Q: What does ML-r2SCAN+rVV10 give for amorphous hafnium yttrium oxide (Hf0.67Y0.33O1.835) (remark: a learned potential made the glass)?
A: The density is 8.13 g/cm³.

Task: estimate the ML-r2SCAN result for amorphous Ni69N13Si10W8 (remark: a learned potential made the glass).
Answer: density 9.18 g/cm³

Task: estimate the ML-r2SCAN+rVV10 result for amorphous Zn43Si41Nb16 oxide (remark: a learned potential made the glass).
Answer: density 3.86 g/cm³

Q: What does ML-r2SCAN+rVV10 give for amorphous Sb2Te3S5 (remark: a learned potential made the glass)?
A: The density is 4.40 g/cm³.

Q: What does ML-r2SCAN+rVV10 give for amorphous Te-Sb-Se (34 at.% Sb and 10 at.% Se, balance Te) (remark: a learned potential made the glass)?
A: The density is 5.79 g/cm³.

Q: What does ML-r2SCAN give for amorphous Al-Ni-Ti-Co (29 at.% Ni, 19 at.% Ti and 19 at.% Co, balance Al) (remark: a learned potential made the glass)?
A: The density is 5.99 g/cm³.

Task: estimate the ML-r2SCAN+rVV10 result for amorphous magnesium silicon oxide (Mg0.74Si0.26O1.26) (remark: a learned potential made the glass).
Answer: density 2.90 g/cm³

Task: estimate the ML-r2SCAN+rVV10 result for amorphous Sn-Si-O (cation ratio Sn:Si = 62:38) (remark: a learned potential made the glass).
Answer: density 4.79 g/cm³